Within ML-r²SCAN, BaRhIn3 in Cmmm is found to have an ω$_p$ of 3.21 eV. amorphous Sb$_{64}$Se$_{36}$ (at.%) was studied in ML-r²SCAN with HSE06's shift (remark: a learned potential made the glass; this method failed a lab check), where its predicted band gap energy by the Tauc method equals 0.45 eV. Sr$_5$Ca$_2$Hf$_2$Al$_2$FeIr$_2$ in No. 164 was studied in ML-r²SCAN, where its formation energy from the elements equals -0.25 eV/atom. amorphous Ge$_{13}$As$_{16}$Sb$_{16}$Te$_{55}$ (at.%) was studied in ML-r²SCAN+D3 (remark: a learned potential made the glass), where its predicted band gap E$_g$ excluding band-tail states equals 0.99 eV. Within ML-r²SCAN, C$_6$H$_5$N$_3$O$_4$ in No. 2 is found to have an ion-clamped dielectric constant (r²SCAN) of 3.15. The (041) surface of BaRhCd2 in Cmcm was studied in ML-r²SCAN, where its E$_{surf}$ equals 0.68 J/m^2. Within an ML model of a dielectric-dependent hybrid + SOC, the interface of La$_{0.5}$Y$_{0.5}$Sc$_{0.75}$Lu$_{0.25}$O$_3$ with KTa$_x$Sb$_{1-x}$O$_3$ (x = 0.5), coherently strained to (001)-oriented BaHf$_{0.25}$Ti$_{0.75}$O$_3$ (remark: this method failed a lab check) is found to have a conduction band offset of the second layer with respect to the first layer of -1.97 eV. Within ML-r²SCAN, FeNi$_2$PdIr in No. 162 is found to have an ω$_p$ of 4.69 eV.